{"formula": "copper gallium oxide (CuGaO2)", "sg": "R-3m", "case": "Cl replacing O (Cl_O)", "xc": "ML-HSE06", "remark": "further charges may be stable", "donor level (+/0) above Ev [eV]": 2.34}
{"formula": "TiNa2O3", "sg": "Pc", "case": "Na vacancy (V_Na)", "xc": "ML-HSE06", "remark": "further charges may be stable", "donor level (+/0) above Ev [eV]": 0.58}
{"formula": "NbBaNaSe4", "sg": "P21/m", "case": "F replacing Se (F_Se)", "xc": "ML-DD-RSH-CAM", "remark": "further charges may be stable", "donor level (+/0) above Ev [eV]": 1.98}
{"formula": "BaLiAs", "sg": "P-6m2", "case": "vanadium replacing Li", "xc": "ML-r2SCAN+rVV10 with HSE06 band edges", "remark": "further charges may be stable", "donor level (+/0) above Ev [eV]": 0.91}
{"formula": "ScGeBO5", "sg": "P21/c", "case": "Sc-on-Ge antisite defect (Sc_Ge)", "xc": "ML-r2SCAN with HSE06 band edges", "remark": "further charges may be stable", "donor level (+/0) above Ev [eV]": 0.58}
{"formula": "HoNa3Sb2", "sg": "P-3m1", "case": "Sb vacancy (V_Sb)", "xc": "ML-r2SCAN with HSE06 band edges", "remark": "further charges may be stable; 4f levels left out", "donor level (+/0) above Ev [eV]": 0.44}
{"formula": "BeCd2SeS2", "sg": "Cmc21", "case": "In on Cd's site", "xc": "ML-HSE06", "remark": "further charges may be stable", "donor level (+/0) above Ev [eV]": 2.59}
{"formula": "Sr2BaO3", "sg": "P-3m1", "case": "Pd replacing Sr (Pd_Sr)", "xc": "ML-r2SCAN with HSE06 band edges", "remark": "further charges may be stable", "donor level (+/0) above Ev [eV]": 1.17}
{"formula": "Al12Ba7LiKO24Te", "sg": "R3m", "case": "Te-on-O antisite defect (Te_O)", "xc": "ML-DD-RSH-CAM", "remark": "further charges may be stable", "donor level (+/0) above Ev [eV]": 0.70}
{"formula": "K2MgSe2O8", "sg": "R-3m", "case": "Bi replacing Mg (Bi_Mg)", "xc": "ML-r2SCAN with HSE06 band edges", "remark": "further charges may be stable", "donor level (+/0) above Ev [eV]": 4.09}
{"formula": "CdCuAgSiS4", "sg": "I-4", "case": "Ho replacing Cd (Ho_Cd)", "xc": "ML-HSE06", "remark": "further charges may be stable; 4f levels left out", "donor level (+/0) above Ev [eV]": 2.07}
{"formula": "double perovskite lanthanum zinc titanate", "case": "vanadium replacing Zn", "xc": "ML-r2SCAN with HSE06 band edges", "remark": "further charges may be stable", "donor level (+/0) above Ev [eV]": 3.37}
{"formula": "MgZn7O8", "sg": "Cm", "case": "Sb on O's site", "xc": "ML-r2SCAN with HSE06 band edges", "remark": "further charges may be stable", "donor level (+/0) above Ev [eV]": 1.78}
{"formula": "ordered GeSe0.5S0.5", "sg": "Pmc21", "case": "Ga replacing Ge (Ga_Ge)", "xc": "ML-HSE06", "remark": "further charges may be stable", "donor level (+/0) above Ev [eV]": 0.50}
{"formula": "GaBr3O9", "sg": "P63", "case": "Ga vacancy (V_Ga)", "xc": "ML-HSE06", "remark": "further charges may be stable", "donor level (+/0) above Ev [eV]": 1.96}
{"formula": "InSeO4H", "sg": "P-1", "case": "Sn replacing In (Sn_In)", "xc": "ML-HSE06", "remark": "further charges may be stable", "donor level (+/0) above Ev [eV]": 3.77}
{"formula": "orthorhombic dicalcium stannide", "case": "Sb replacing Sn (Sb_Sn)", "xc": "ML-r2SCAN with HSE06 band edges", "remark": "further charges may be stable", "donor level (+/0) above Ev [eV]": 0.39}
{"formula": "LuTlTe2", "sg": "R-3m", "case": "S replacing Te (S_Te)", "xc": "ML-HSE06", "remark": "further charges may be stable", "donor level (+/0) above Ev [eV]": 0.01}
{"formula": "In5Tm3O12", "sg": "Pmna", "case": "native O interstitial (O_i)", "xc": "ML-HSE06", "remark": "further charges may be stable; 4f levels left out", "donor level (+/0) above Ev [eV]": 0.73}
{"formula": "GeIrSe", "sg": "P21", "case": "Cl on Se's site", "xc": "ML-HSE06", "remark": "further charges may be stable", "donor level (+/0) above Ev [eV]": 0.71}
{"formula": "AgNa2P", "sg": "I-42d", "case": "H at an interstitial site (H_i)", "xc": "ML-DD-RSH-CAM", "remark": "further charges may be stable", "donor level (+/0) above Ev [eV]": 1.04}
{"formula": "CdCu2SiTe2S2", "sg": "Fmm2", "case": "In replacing Cd (In_Cd)", "xc": "ML-r2SCAN with HSE06 band edges", "remark": "further charges may be stable", "donor level (+/0) above Ev [eV]": 0.73}
{"formula": "LuAg2IO6", "sg": "R3", "case": "Ag vacancy (V_Ag)", "xc": "ML-HSE06", "remark": "further charges may be stable", "donor level (+/0) above Ev [eV]": 0.17}
{"formula": "SnCa4Te5", "sg": "R-3m", "case": "Te-on-Sn antisite defect (Te_Sn)", "xc": "ML-r2SCAN+rVV10 with HSE06 band edges", "remark": "further charges may be stable", "donor level (+/0) above Ev [eV]": 0.22}
{"formula": "OsC3O3Cl2", "sg": "P31", "case": "O vacancy (V_O)", "xc": "ML-DD-RSH-CAM", "remark": "further charges may be stable", "donor level (+/0) above Ev [eV]": 2.06}
{"formula": "TaI2Cl2", "sg": "Immm", "case": "H at an interstitial site (H_i)", "xc": "ML-DD-RSH-CAM", "remark": "further charges may be stable", "donor level (+/0) above Ev [eV]": 1.55}
{"formula": "Mo2AcCaO8", "sg": "I-4", "case": "Ac-on-Ca antisite defect (Ac_Ca)", "xc": "ML-r2SCAN with HSE06 band edges", "remark": "further charges may be stable", "donor level (+/0) above Ev [eV]": 1.71}
{"formula": "Np2PaNa3N6", "sg": "C2/m", "case": "Na-on-N antisite defect (Na_N)", "xc": "ML-HSE06", "remark": "further charges may be stable", "donor level (+/0) above Ev [eV]": 1.45}
{"formula": "CdZnS2", "sg": "Pna21", "case": "Al on Zn's site", "xc": "ML-r2SCAN with HSE06 band edges", "remark": "further charges may be stable", "donor level (+/0) above Ev [eV]": 2.67}
{"formula": "calcium hydride (CaH2)", "sg": "Pnma", "case": "La replacing Ca (La_Ca)", "xc": "ML-r2SCAN with HSE06 band edges", "remark": "further charges may be stable", "donor level (+/0) above Ev [eV]": 3.74}
{"formula": "GaAl2N3", "sg": "Cm", "case": "Si on Al's site", "xc": "ML-DD-RSH-CAM", "remark": "further charges may be stable", "donor level (+/0) above Ev [eV]": 5.42}
{"formula": "InMo₃Re₃Se₈ (indium molybdenum rhenium selenide)", "sg": "R3", "case": "antisite Se on the Re sublattice", "xc": "ML-DD-RSH-CAM", "remark": "further charges may be stable", "donor level (+/0) above Ev [eV]": 0.41}